Estimates, from a fitted model

# ML-estimated fundamental band gap [eV]
Pb0.51Sn0.49Se, 0.21
Al0.64Tl0.013In0.117Ga0.23N, 4.05
Yb(SbO2)2, 2.37
Tl5In2Cu6Te9, 0.76
BeSnAs2, 1.20
BN0.93S0.07 (P-6m2), 5.60
Cs2RbNdF0.3Cl5.7, 6.44
Al4SnS7, 3.38
ordered Rb0.5Li0.5Cl, 8.24
Li2HgBr4, 3.47
InGa(CuS2)2, 1.90
Zn0.94Ca0.06O, 3.27
PrNd0.2Lu0.8Se3 (Cmcm), 1.53
AgAlGa2Na2O6, 3.44
Cu10Hg0.15Cd1.85Sb4S13, 1.37
In0.27Ga0.73N, 2.41